rhombohedral Ti₂Cr₃Sn [#166] by ML-r2SCAN => elastic tensor component C11 182 GPa
hexagonal ScV₈N₉ [#193] by ML-r2SCAN => elastic tensor component C11 604 GPa
CsSc4Zr3N8 [R-3m] by ML-r2SCAN => elastic tensor component C11 393 GPa
PdCoB [P4/nmm] by ML-r2SCAN+rVV10 => elastic tensor component C11 319 GPa
orthorhombic LaMgAlSi₂Ru₅ [#63] by ML-r2SCAN => elastic tensor component C11 256 GPa
hexagonal Ni₁₂Pd₂Si₇ [#174] by ML-r2SCAN => elastic tensor component C11 293 GPa
tetragonal YHf₂Ga₂ [#129] by ML-r2SCAN => elastic tensor component C11 135 GPa
orthorhombic CaMgPdGa₂ [#44] by ML-r2SCAN => elastic tensor component C11 93 GPa
monoclinic Pb₂LaAlSe₄ [#15] by ML-r2SCAN+rVV10 => elastic tensor component C11 68 GPa
orthorhombic Ba₄InGeN₂ [#38] by ML-r2SCAN => elastic tensor component C11 63 GPa
orthorhombic LaY₄Al₂Si₈ [#44] by ML-r2SCAN => elastic tensor component C11 160 GPa
tetragonal Pd₈Al₂S [#123] by ML-r2SCAN => elastic tensor component C11 224 GPa
tetragonal MgMnPd₆ [#123] by ML-r2SCAN => elastic tensor component C11 185 GPa
Zn4Ga3 [P6/mmm] by ML-r2SCAN => elastic tensor component C11 113 GPa
monoclinic Y₃CaAg [#8] by ML-r2SCAN => elastic tensor component C11 66 GPa
monoclinic Bi₂TeO₆ [#14] by ML-r2SCAN => elastic tensor component C11 76 GPa